Rough figures, taken from calculations and perturbed at random.

The shift of the electron barrier for As_Si in the film at the a-Ti0.62Si0.38/Si interface (sample 2, site 11, neighbors: 6 Ti, 2 Si), according to approximate HSE06 (VASP, unrelaxed, k points: 2), is -0.08 eV.
The predicted metastable transition level below conduction band (+1/0) for O-site S neighboring a Li interstitial defect (S_O–Li_i) in low quartz (SiO2) (remark: S_O–Li_i(+1) is lower with its parts further apart; the host may rearrange around S_O–Li_i(0)), using approximate HSE06, is about 0.86 eV.
For Ga-site Zn neighboring a Ga interstitial (Zn_Ga–Ga_i) in monoclinic Ga2O3, the binding energy (positive if they attract) (Zn_Ga(-1) + Ga_i(+3) → Zn_Ga–Ga_i(+2)) at the approximate PBE0 level of theory is about 2.09 eV.
Approximate r2SCAN segregation energy (from the interior of Ge) for the Ge/Si(110) heterojunction with Br incorporated interstitially at the interface (impurity sheet density 1.59×10¹⁴ cm⁻²) (remark: another sort of site lies lower): about -0.02 eV.
The approximate r2SCAN segregation energy (from the interior of Ge) for GaAs on Ge(001) with P incorporated on Ge sites at the interface (impurity sheet density 0.78×10¹⁴ cm⁻²) is about -0.26 eV.
